Estimated by a model fitted to DFT

## P21/m Pt6Si5(001) on Fm-3m Cu(100)
ML-predicted r2SCAN+rVV10 results
W<sub>sep</sub>: 3.2 J/m^2